Q: What does an ML model of the study of adsorption in HSE06 (starting from r2SCAN's structures) give for the (111) surface of Pt2RhAl (P4/mmm)?
A: The ΔE_H* (HSE06) is -0.72 eV.

Q: What does ML-RPBE give for a (100) slab of cubic TiNi20Al2B6 (Fm-3m, No. 225)?
A: The ΔE_H (RPBE) is -0.54 eV.

Q: What does ML-BEEF-vdW, on RPBE's structures give for the (001) surface of La2MgZn4Ga3 (P-4m2)?
A: The ΔE_CO* (BEEF-vdW) is -1.13 eV.

Q: What does ML-RPBE give for a (111) slab of tetragonal SrMgIn3Cu (I4_1/amd, No. 141)?
A: The energy of adsorption of CO (GGA-RPBE) is -0.52 eV.

Task: estimate the ML model of the study of adsorption in HSE06+D4 (starting from r2SCAN's structures) result for a (001) slab of monoclinic RaSn2Cl6 (C2/m, No. 12).
Answer: adsorption energy E_ads of HCOO calculated using HSE06 with the D4 dispersion correction 0.11 eV

Task: estimate the ML-RPBE result for a (130) slab of orthorhombic Sr2Ti12CoAsN15 (Cmmm, No. 65).
Answer: ΔE_H (RPBE) -0.51 eV

Task: estimate the ML model of the study of adsorption in HSE06 (starting from r2SCAN's structures) result for a (010) slab of orthorhombic HfPd2Rh3 (Cmcm, No. 63).
Answer: ΔE_H* (HSE06) -0.62 eV

Task: estimate the ML model of the study of adsorption in HSE06 (starting from r2SCAN+rVV10's structures) result for the (111) surface of RhNi7 (Fm-3m).
Answer: ΔE_H* (HSE06) -0.69 eV